Provenance: each value below was estimated by a machine-learned model emulating the named method, and none was calculated or measured. Some random noise has been added.

The pairing energy (isolated neutral defects minus neutral pair, positive if bound) for a single H interstitial next to Zn at an interstitial site in zinc-blende GaAs, according to surrogate HSE06, is about 1.5 eV.
Surrogate HSE06 puts the total vacancy-dopant binding energy for the SbS3V cluster in Si (Fd-3m) (remark: all defects neutral) at about 9.92 eV.
System: the nearest-neighbour configuration of an extra W atom between lattice sites and substitutional Cl on the O site in fluorite CeO2; functional: surrogate HSE06; binding energy (cost of moving the two defects far apart, all species neutral): about -0.5 eV.
The short answer is that the surrogate HSE06 complex binding energy (sum of the two neutral formation energies minus that of the neutral pair) for the 1NN complex of a single H interstitial with the H-on-As substitution in GaAs is 2.4 eV.
The relaxed interfacial work of separation for the interface between Bi(0001) and HfO2(110) (polar orthorhombic hafnia structure) containing O at a dose of 4.8e14 cm^-2 (remark: this method failed a lab check: a work of adhesion's change between two substrates), according to surrogate r2SCAN+rVV10, is 1.1 J/m².
Our surrogate r2SCAN estimate of the work of adhesion (energy per area to part the interface into relaxed surfaces, leaving the impurity where the energy is lower) for FeSi-type CoSi(110) coated with Au(001), with 9.8 atoms of Mg per square nanometre at the boundary (remark: not checked against measurements) is about 2.4 J/m2.
For the segregation energy of interstitial Mn at the buried interface of Ti3Rh5-covered Si(111) (remark: an idealized interface), surrogate r2SCAN yields -1.3 eV.
Here the relaxed separation work for the Pt(001)/Y2Si2O7(110) (thortveitite structure) junction incorporating 5.0e14 atoms/cm² of B (remark: not checked against measurements) is given by surrogate r2SCAN as about 0.83 J/m².
The surrogate r2SCAN data give the minimum segregation energy (interface minus semiconductor interior, at the most favourable site) for interstitial Zn at the plane of contact between amorphous Y0.9Hf0.1O1.55 and SiGe3(001) (remark: an idealized interface; a learned potential made the glass) as -1.5 eV.
Method: surrogate HSE06; property: neutral complex binding energy; structure: a complex of the V_Cd defect and Y on the Cd sublattice at nearest-neighbour separation in CdTe; value: about 1.7 eV.
